# Predictions of a model fitted to DFT for known or invented materials (not first-principles results)

1. copper tungsten sulfide in #121, vacancy-mediated copper self-diffusion, ion charge: 2, path: the easiest: ML-HSE06 on a learned potential's paths diffusion energy barrier 1.21 eV
2. a-Al₂O₃/Mo₃Ir interface, interfacial oxygen 2 nm⁻²: ML-DFT-r2SCAN (remark: a learned potential made the glass; this method failed a lab check) effective metal work function 4.40 eV
3. SiSe in Cmc21: ML-r²SCAN+rVV10, quasi-harmonic to first order r2SCAN-calculated average linear thermal expansivity at room temperature 9.5 10⁻⁶/K
4. rhombohedral KSmS₂(101̄4) on a tetragonal RbAlF₄(001) substrate: ML-r²SCAN+rVV10 (remark: this method failed a lab check) interfacial work of separation 0.22 J/m^2